# Neural-network predictions for materials that may not exist (not first-principles results)

ML-r²SCAN run on ZnAl6Ca3Ba2O3 in P1, #1 (remark: probably metallic, and in good metals electrons carry most of the heat) finished: minimum lattice thermal conductivity = 0.825 W/(m K)